Machine-learning estimates, not calculations

monoclinic HfO2, nearest-neighbour pair of Li occupying one Hf site and a single F atom replacing O by ML-HSE06 => binding energy when E_F lies at the conduction band's bottom 1.23 eV